ML estimates for real and hypothetical materials (not simulated directly):

ML-r²SCAN run on Rb4K2CuSi2O8 (P42/mnm), at 300 K finished: κL = 1.1 W m⁻¹ K⁻¹
ML-r²SCAN+U+rVV10 run on SrMn(CO3)2 (P-1, No. 2), at 300 K finished: κL = 2.4 W m⁻¹ K⁻¹
ML-r²SCAN run on PdNi2O4 (Pnma, No. 62), at 300 K finished: κL = 16 W m⁻¹ K⁻¹
ML-r²SCAN run on Cs2CoO2Cl (R-3m, No. 166), at 300 K finished: κL = 1.2 W m⁻¹ K⁻¹
ML-r²SCAN+U run on NiMnSeO6 (P42nm, No. 102), at 300 K finished: κL = 27 W m⁻¹ K⁻¹
ML-r²SCAN+rVV10 run on RbRhMnSe3 (P1), at 300 K finished: κL = 1.0 W m⁻¹ K⁻¹
ML-r²SCAN+rVV10 run on SrB4S7 (Pmn21, No. 31), at 300 K finished: κL = 4 W m⁻¹ K⁻¹
ML-r²SCAN+U run on Rh2LaGaO6 (R3), at 300 K finished: κL = 6 W m⁻¹ K⁻¹
ML-r²SCAN+rVV10 run on NaBaBi (P4/nmm, No. 129), at 300 K finished: κL = 1.9 W m⁻¹ K⁻¹
ML-r²SCAN+rVV10 run on Ge2SSe (Pmc21, No. 26), at 300 K finished: κL = 5 W m⁻¹ K⁻¹
ML-r²SCAN run on Ba(Li3)Cl (P21/m), at 300 K finished: κL = 1.4 W m⁻¹ K⁻¹
ML-r²SCAN+rVV10 run on (H3O)F (Pnma, No. 62), at 300 K finished: κL = 3.3 W m⁻¹ K⁻¹